Surrogate-model predictions

According to ML-HSE06, an interstitial C atom adjacent to Mo on the Hf sublattice in polar orthorhombic HfO2 has a complex binding energy, Mo_Hf(-1) + C_i(-2) → Mo_Hf–C_i(-3) of 0.72 eV.